Compound & Space group & Functional & E$_{form}$ [eV per atom] \\
\hline
AgIn$_2$Te$_3$ & Imm2 & ML-r²SCAN+rVV10 & -0.29 \\
Zn$_{35}$SrTe$_{36}$ & P3m1 & ML-r²SCAN+rVV10 & -0.55 \\
Co$_8$Te & I4/mmm & ML-DFT-r2SCAN & 0.14 \\
FrGdCdTe3 & Cmcm & ML-DFT-r2SCAN & -1.28 \\
SbB$_2$O$_6$ & P$\bar{4}$2$_1$m & ML-r²SCAN+U & -1.95 \\
Sc$_3$NaTe$_2$ & P6$_3$/mmc & ML-DFT (LDA) & -0.81 \\
CaLaScBi$_2$O$_8$ & R3 & ML-DFT-r2SCAN & -2.47 \\
Y$_5$InSi$_6$O$_{21}$ & C2 & ML-PBE0 & -3.22 \\
Sr$_3$RuO$_5$ & P4/mcc & ML-DFT-r2SCAN & -2.44 \\
Li$_2$Ga$_3$Pd$_3$Rh$_{12}$ & P321 & ML-DFT-r2SCAN & -0.24 \\
Tb$_5$ScSb$_6$ & Pmma & ML-r²SCAN+rVV10 & -1.32 \\
In$_3$SiN & Cmcm & ML-DFT-r2SCAN & 0.03 \\
C$_{12}$H$_{13}$ClO$_4$ & P$\bar{1}$ & ML-r²SCAN+rVV10 & -0.29 \\
RuC$_2$O$_2$F$_2$ & Cmce & ML-DFT-r2SCAN & -1.21 \\
CsK$_8$O & P3m1 & ML-optB86b-vdW & -0.35 \\
SrMg$_2$Pt$_2$ & I4/mmm & ML-DFT-r2SCAN & -0.84 \\
Rb$_{15}$CuSi$_{16}$O$_{16}$N$_{16}$ & P1 & ML-DFT-r2SCAN & -1.81 \\
BaSrSn2P2 & P21/m & ML-r²SCAN+rVV10 & -0.84 \\
In$_4$Al$_4$GeSiSb$_4$Te$_2$ & P222 & ML-r²SCAN+rVV10 & -0.21 \\
MgCa2O4 & Imma & ML-r²SCAN+U & -2.67 \\
Sr$_2$Ag$_4$AlAs$_3$ & P$\bar{4}$m2 & ML-DFT-r2SCAN & -0.51 \\
Ge$_7$Bi$_{31}$Sb & P$\bar{6}$2m & ML-r²SCAN+rVV10 & 0.11 \\
VMo$_{31}$O$_{48}$ & R3 & ML-r²SCAN+U & -1.95 \\
Y12Bi3NbO28 & C2/m & ML-DFT-HSE06 & -2.98 \\